## BiPt2Te3 (P3m1)
ML-r²SCAN results
G: 21.9 GPa

## Ag2AlGeS4 (I-4, tetragonal)
ML-r²SCAN+rVV10 results
G: 12.6 GPa

## SrIn2O6 (Amm2, orthorhombic)
ML-r²SCAN results
G: 35.7 GPa

## La2Pd6B (P-3m1, trigonal)
ML-r²SCAN results
G: 32.9 GPa

## Al2Se2S (C2/m, monoclinic)
ML-r²SCAN+rVV10 results
G: 18.8 GPa

## Fr3CaCrPtF12 (P-31c, trigonal)
ML-r²SCAN+U results
G: 14.3 GPa

## Ga3O3Cl2F (Cm, monoclinic)
ML-r²SCAN+U results
G: 32.8 GPa

## Gd2Cu2SbPd4O10 (P4_2nm, tetragonal)
ML-r²SCAN+U results
G: 42.6 GPa